Rough figures, taken from calculations and perturbed at random

4H-silicon carbide in No. 186, point defect Mg_Si by approximate DFT-HSE06 → transition level above valence band (-1/-2) 0.42 eV